Compound & Space group & Theory & Result \\
\hline
monoclinic Ag$_2$ZnPdSe$_3$S & Cm & ML-HSE06+D3 & predicted VBM–CBM gap 0.00 eV \\
tetragonal BaCuSi$_5$Pt$_4$Au & I-4m2 & ML-r²SCAN & predicted VBM–CBM gap 0.00 eV \\
orthorhombic Hf$_7$Zr$_8$Bi$_3$Se$_2$O$_{33}$ & Cmm2 & ML-HSE06 & electronic contribution to the dielectric constant 4.98 \\
monoclinic SrScBS$_4$ & P2$_1$/m & ML-r²SCAN & effective mass of holes 0.78 m0 \\